formula, symmetry, functional, remark, result
amorphous Al0.8B0.2O0.91N0.39 on monolayer MoS2, -, ML-r2SCAN with hybrid band edges, a learned potential made the glass; this method failed a lab check, CBO (Al0.8B0.2O0.91N0.39 relative to MoS2) 2.23 eV
two-layer NiTeSe4 slab, -, ML-r2SCAN+rVV10, this method failed a lab check, work of adhesion (Wad) 0.383 J m-2
a-W68Mg9Si23 (at.%), -, ML-r2SCAN, a learned potential made the glass, ρ 14.15 g/cc
melt-quenched amorphous (Nb2O5)0.61(Y2O3)0.39, -, ML-r2SCAN+rVV10, a learned potential made the glass, ρ 4.93 g/cc
Sb2Te3(0001) with a TaGe2(0001) overlayer, -, ML-r2SCAN+rVV10 with HSE06 band edges, this method failed a lab check, electron barrier height -0.21 eV
monoclinic C8H10N4O2, "P2_1/c, #14", ML-r2SCAN, without LO-TO splitting, highest optical phonon frequency at Γ 3306 cm⁻¹
Cr(110) on top of Al-ended LiAlO2(101), -, ML-r2SCAN+rVV10 with HSE06 band edges, -, electron barrier height 2.72 eV
In0.5Ga0.5As0.9375Sb0.0625/GaAs0.4375Sb0.5625 on AlAs0.375Sb0.625(001), -, ML-HSE06 + SOC, this method failed a lab check, band offset VBM(In0.5Ga0.5As0.9375Sb0.0625) − VBM(GaAs0.4375Sb0.5625) -0.29 eV